Approximate values from a learned model for known or invented materials (not first-principles results)

With ML-r2SCAN with HSE06 band edges, we obtain for Se on Br's site in SrBiO2Br (space group Cmcm) (in the growth that favours it most) (remark: further charges may be stable) a midgap formation energy of -0.02 eV. With an ML model of the study of a defect (r2SCAN, against HSE06's band edges), we obtain for Ge-site Ga in BeGeN2 (space group Pna21) (remark: further charges may be stable) a formation energy of the defect with the Fermi level at mid-gap, under growth conditions that favour it of 0.31 eV. Calculations on interstitial H in Fe2MoO6 (space group I41md) (in the growth environment that most promotes this defect) with ML-r2SCAN with HSE06 band edges (remark: further charges may be stable) yield a midgap formation energy of -0.25 eV. With ML-r2SCAN with HSE06 band edges, we obtain for Mg on In's site in In2O3 (space group R-3c) (in the growth that favours it most) (remark: further charges may be stable) a midgap formation energy of 1.65 eV. Calculations on an O vacancy defect in TeO2 (space group R-3m) (in the growth environment that most promotes this defect) with ML-r2SCAN+rVV10 with HSE06 band edges (remark: further charges may be stable) yield a midgap formation energy of 0.65 eV. Calculations on interstitial F in Ba2GaNbO6 (space group Fm-3m) with an ML model of the study of a defect (r2SCAN, against HSE06's band edges) (remark: further charges may be stable) yield a formation energy of the defect with the Fermi level at mid-gap, under growth conditions that favour it of 3.83 eV. With an ML model of the study of a defect (r2SCAN, against HSE06's band edges), we obtain for Se-site P in Ag2CdSiSe2S2 (space group Fmm2) (remark: further charges may be stable) a formation energy of the defect with the Fermi level at mid-gap, under growth conditions that favour it of 1.00 eV. Calculations on O-site F in Bi3SbO7 (space group P-1) (in the growth environment that most promotes this defect) with ML-r2SCAN with HSE06 band edges (remark: further charges may be stable) yield a midgap formation energy of 0.00 eV. With ML-r2SCAN+rVV10 with HSE06 band edges, we obtain for Sn on Te's site in ZrGeTe4 (space group Cmc21) (in the growth that favours it most) (remark: further charges may be stable) a midgap formation energy of 1.42 eV. Calculations on O-site N in CsCaO2 (space group Cmc21) (in the growth environment that most promotes this defect) with ML-r2SCAN with HSE06 band edges (remark: further charges may be stable) yield a midgap formation energy of 2.92 eV. Calculations on interstitial Ni in Ac3AlO6 (space group Cmc21) with an ML model of the study of a defect (r2SCAN, against HSE06's band edges) (remark: further charges may be stable) yield a formation energy of the defect with the Fermi level at mid-gap, under growth conditions that favour it of 2.27 eV. With ML-r2SCAN+rVV10 with HSE06 band edges, we obtain for a Sn vacancy defect in BaAg2SnSeS3 (space group P1) (in the growth environment that most promotes this defect) (remark: further charges may be stable) a midgap formation energy of 0.99 eV. Calculations on O-site F in Rb2Li14Pb3O14 (space group Immm) (in the growth environment that most promotes this defect) with ML-r2SCAN with HSE06 band edges (remark: further charges may be stable) yield a midgap formation energy of 0.35 eV. With ML-r2SCAN+rVV10 with HSE06 band edges, we obtain for Sb-site C in Al2SbAs (space group I-42d) (in the growth environment that most promotes this defect) (remark: further charges may be stable) a midgap formation energy of 1.25 eV. Calculations on O-site Hg in BaSi2O5 (space group C2/c) (in the growth environment that most promotes this defect) with ML-r2SCAN with HSE06 band edges (remark: further charges may be stable) yield a midgap formation energy of 2.63 eV. With ML-r2SCAN with HSE06 band edges, we obtain for Rb vacancy in RbLi2P3O9 (space group P-1) (in the growth that favours it most) (remark: further charges may be stable) a midgap formation energy of -0.53 eV. With ML-r2SCAN with HSE06 band edges, we obtain for antisite Al on the Mg sublattice in La3MgAlS7 (space group P63) (in the growth environment that most promotes this defect) (remark: further charges may be stable) a midgap formation energy of -0.21 eV. Calculations on Sb-site C in MgSb2O4 (space group P42/mbc) (in the growth environment that most promotes this defect) with ML-r2SCAN with HSE06 band edges (remark: further charges may be stable) yield a midgap formation energy of 3.08 eV. With ML-r2SCAN+rVV10 with HSE06 band edges, we obtain for F on O's site in Al2Si4O11 (space group P-1) (in the growth that favours it most) (remark: further charges may be stable) a midgap formation energy of 0.48 eV. With ML-r2SCAN with HSE06 band edges, we obtain for Mg-site Ta in MgGeO3 (space group R3c) (in the growth environment that most promotes this defect) (remark: further charges may be stable) a midgap formation energy of -1.00 eV. Calculations on a S vacancy defect in GeS2 (space group P21/c) (in the growth environment that most promotes this defect) with ML-r2SCAN+rVV10 with HSE06 band edges (remark: further charges may be stable) yield a midgap formation energy of 0.83 eV. Calculations on interstitial O in HgTi2O5 (space group Cmcm) (in the growth that favours it most) with ML-r2SCAN with HSE06 band edges (remark: further charges may be stable) yield a midgap formation energy of 1.77 eV. Calculations on Sb on Te's site in HgCd3Te4 (space group Pmn21) with an ML model of the study of a defect (r2SCAN+rVV10, against HSE06's band edges) (remark: further charges may be stable) yield a formation energy of the defect with the Fermi level at mid-gap, under growth conditions that favour it of 0.98 eV.